Surrogate-model predictions

crystal	symmetry	case	method	remark	result
C	Fd-3m	Pt on C's site next to interstitial H	estimated HSE06	shallow levels aren't counted	(+1/0) charge transition level below the CBM 3.66 eV
diamond cubic Si	Fd-3m	Cu on Si's site next to S on Si's site	estimated HSE06	shallow levels aren't counted	(0/-1) charge transition level above the VBM 0.98 eV
monoclinic zirconium dioxide	P21/c	substitutional Ba on the Zr site paired with substitutional Ta on the Zr site	estimated HSE06	-	E_bind ((Ba(Zr)-Ta(Zr))′′ formed from Ba(Zr)′′ + Ta(Zr)^{×}, positive if bound) 0.17 eV
rock-salt magnesia	-	magnesium divacancy	ML-estimated HSE06	-	E_bind (neutral pair from neutral constituents, positive if bound) 1.71 eV
theta-aluminum oxide	-	substitutional Mg on the Al site paired with the C interstitial	ML-HSE06	shallow levels aren't counted	(+2/+1) charge transition level above the VBM 1.25 eV
rhombohedral LaAlO3	R-3c	Sr on La's site next to Y on La's site	estimated HSE06	shallow levels aren't counted	(+1/0) charge transition level above the VBM 0.28 eV
zinc-blende ZnS	F-43m	Ti(i) migration, +4 charge state	estimated r2SCAN	-	migration barrier 1.9 eV
anatase titania	I41/amd	substitutional Cl on the O site paired with the Ni interstitial	surrogate HSE06	shallow levels aren't counted	(+5/+3) charge transition level above the VBM 0.95 eV